Estimates for ideal, clean interfaces

| formula | functional | remark | result |
|---|---|---|---|
| orthorhombic Y4C5 (110) on a cubic AuZn (100) substrate | estimated r2SCAN+rVV10 | - | separation work 2.06 J/m^2 |
| tetragonal InBi (001) on an orthorhombic SrRuO3 (010) substrate | estimated r2SCAN+rVV10 | - | separation work 0.8 J/m^2 |
| orthorhombic VB (010) on a cubic YPd3 (100) substrate | estimated r2SCAN+rVV10 | - | separation work 5.33 J/m^2 |
| cubic ZrRh3 (111) on a fluorite-type HgF2 (100) substrate | estimated r2SCAN+rVV10 | this method failed a lab check: work of separation | separation work 3.13 J/m^2 |
| orthorhombic CrB (021) on an orthorhombic OsP2 (001) substrate | estimated r2SCAN+rVV10 | this method failed a lab check: work of separation | separation work 4.62 J/m^2 |
| Cu3Au (111)–OsO2 (110) (rutile structure) interface | estimated r2SCAN+rVV10 | this method has passed no lab check, and failed one on pairs that react | ideal work of separation (W_sep) 1.71 J/m^2 |
| Pm-3m Pd3Sn(100) on Pa-3 CuS2(110) | estimated r2SCAN+rVV10 | - | separation work 2.27 J/m^2 |
| P42/nmc HfO2(001) on F-43m AlP(100) | estimated r2SCAN+rVV10 | - | separation work 1.09 J/m^2 |